Estimated by a model fitted to DFT

h-BN in P63/mmc, B_N-Na_i pair / ML-HSE06 (remark: shallow levels aren't counted) / +1/0 charge-state transition energy above the VBM: 1.98 eV